Estimates, from a fitted model

Columns: ML-estimated band-gap energy [eV]; ML-estimated linear thermal expansion coefficient [×10⁻⁶ K⁻¹]; ML-estimated Debye temperature Θ_D [K]; ML-estimated atomic volume Ω [Å³ per atom]
AlGeTe: 1.47 10 224 27.3
Ni0.86Co0.11La0.198Bi0.792As1.02O5: 2.90 10 351 12.93
Ba$_2$P$_2$Se$_5$: 2.02 16 182 29.0
AgAs15: 0.89 14 243 22.9
ScCu(PSe$_3$)$_2$: 1.52 13 192 23.6
Sr$_6$Mg$_7$H$_{26}$: 3.73 14 482 11.99
Mg$_3$SeTe$_2$: 3.41 4.7 214 30.3
Al$_{0.95}$Ga$_{0.05}$As$_{0.71}$Sb$_{0.29}$: 1.74 4.6 353 24.3
Si0.23TePb0.77: 0.58 19 157 32.3
Mg$_3$Hg$_2$S$_4$Se: 2.15 5.5 222 24.0
LaMnPS: 0.94 14 271 21.7
Rb$_{0.85}$K$_{0.15}$Dy$_5$PbO$_9$: 3.76 11 334 15.48
CdMg$_2$Sb$_2$: 0.47 20 213 26.4
CuHg3(SeCl2)2: 1.86 22 143 25.5
LuBi(CoO$_3$)$_2$: 1.19 10 377 11.16
Li$_2$MoS$_4$: 2.23 24 235 22.5